# Learned estimates of DFT results for materials that may not exist (not first-principles results)

ML-r²SCAN+rVV10 with HSE06 band edges run on LaMg₃(110) (Fm3̄m)/BaTe₃(100) (P4̄2₁m) interface (remark: this method failed a lab check) finished: electron injection barrier = 0.66 eV
ML-rev-vdW-DF2 run on trigonal Ac₂PH₂I (P3̄m1) finished: estimated E_gap = 1.51 eV
ML-DFT (r2SCAN) run on orthorhombic yttrium tantalate (YTaO₄) (Cmmm), (010) face, from the bulk band edges finished: valence band maximum below the vacuum level = 7.37 eV
ML-r²SCAN+rVV10 run on Al(001) coating on Mo-ended Mo₃Si(001) (remark: this method failed a lab check) finished: interfacial work of separation = 3.40 J m-2
ML-DFT (r2SCAN) run on tetragonal cesium scandium fluoride (CsScF₄) (I4₁/a), temperature: 300 finished: Tr(κ_L)/3 of the isotopically pure material at 300 K (BTE, r2SCAN functional) = 0.97 W/mK
ML-r²SCAN+U run on monoclinic Ag₃Fe₆Cr₂RbO₂₀ (P2₁/m) finished: m_e* = 4.9 m₀
ML-r²SCAN+rVV10 run on Cu₃TaS₄(100) (P4̄3m) grown on BaSrTi₂O₆(110) (I4mm) [perovskite (100)] (remark: this method failed a lab check) finished: interfacial work of separation = 1.03 J m-2
ML-r²SCAN+rVV10 run on Si₀.₃₅B₀.₃₄Al₀.₃₁O₁.₂₃₉N₀.₂₉₁ glass (remark: a learned potential made the glass) finished: Young's modulus = 90 GPa